Approximate values from a learned model for materials that may not exist (not simulated directly):

According to ML-r2SCAN+rVV10, RbGaSb (space group Cmcm, #63) has a plasma frequency of 2.55 eV. At the ML-r²SCAN level, Y3Os (space group Pnma, #62) shows a plasma frequency of 1.79 eV. According to ML-r²SCAN, YMg5Pd6 (space group P2/m) has a plasma frequency of 5.34 eV. At the ML-r²SCAN level, Ac3InGa5O14 (space group P321, #150) shows a plasma frequency of 0.69 eV. According to ML-r2SCAN+rVV10, Tl2Cu2PuSe4 (space group C2/m, #12) has a plasma frequency of 1.08 eV. According to ML-r²SCAN, BaNb2GaS4 (space group I-42m, #121) has a plasma frequency of 2.46 eV. At the ML-r²SCAN level, HfCoGe4 (space group Amm2, #38) shows a plasma frequency of 3.60 eV. At the ML-r2SCAN+rVV10 level, Ba4SbPt2Rh (space group P1, #1) shows a plasma frequency of 1.38 eV.